Surrogate-model predictions for real and hypothetical materials:

We ran ML-r2SCAN+rVV10 on the orthorhombic CuTe (001)/SiO2 (110) [I-42d] interface and found that its interface dipole is -2.44 eV. We ran ML-DFT (r2SCAN) on Zn3PtY2 in No. 69 and found that its interband imaginary permittivity ε″ at 1.25 eV is 26.2. We ran ML-r2SCAN+U shifted to the HSE06 gap on CaZn2F6 in P42/mnm and found that its refractive index at a wavelength of 589 nm is 1.47. When the monoclinic SrBi2O4 (100)/cubic Y2O3 (110) interface is calculated with ML-r2SCAN+rVV10, the smallest cross-interface atomic separation is 2.34 Å. We ran ML-r2SCAN+rVV10 and r2SCAN on Ga2ZnSe4 in No. 82 and found that its maximum piezoelectric strain constant in shear is 2.42 pC/N. When AcLiO2 in No. 14 (at 300 K) is calculated with ML-DFT (r2SCAN), the median mean free path of heat carriers is 17.4 nm. When IrMo12Re3V2Ca6 in No. 115 is calculated with ML-DFT (r2SCAN), the interband imaginary permittivity ε″ at 2 eV is 25.5. When BiNa2CsCl6 in No. 146 is calculated with ML-r2SCAN+rVV10 shifted to the HSE06 gap, the photon energy at which the direct absorption coefficient reaches 1 μm⁻¹ is 4.99 eV.